| formula | space group | system | functional | result |
|---|---|---|---|---|
| tetragonal Mo2As | I41/amd, tetragonal | (001) face | ML-RPBE | adsorption energy of N by RPBE -0.45 eV |
| tetragonal Mn6AlSi | P4/mmm, tetragonal | (101) face | an ML model of the study of adsorption in HSE06+D4 (starting from r2SCAN's structures) | adsorption energy of N by HSE06+D4 -1.53 eV |
| trigonal ZnTe | P3m1, trigonal | (0001) face | ML-RPBE | adsorption energy of H by RPBE 1.60 eV |
| tetragonal Ca3La4 | I4/mmm, tetragonal | (110) face | ML-r2SCAN meta-GGA | adsorption energy of OOH by r2SCAN 1.10 eV |